Machine-learning estimates, not calculations

crystal, system, functional, result
4H-SiC, Mg on Si's site next to Si on C's site, estimated HSE06, binding energy (positive if they attract) (Fermi level at the valence band's top) 3.01 eV
monoclinic HfO2, complex of the Hf vacancy and a Fe atom at an interstitial site, ML-HSE06, pair binding energy (v_Hf(-2) + Fe_i(+2) → v_Hf–Fe_i(0)) 5.06 eV